Estimated by a model fitted to DFT

## theta-Al2O3 (C2/m, No. 12), Ta_Al–H_i
ML-HSE06 results
remark: shallow levels aren't counted
transition level above valence band (0/-1): 5.91 eV

## monoclinic HfO2, La_Hf–F_i
surrogate HSE06 results
remark: shallow levels aren't counted
transition level above valence band (0/-2): 1.69 eV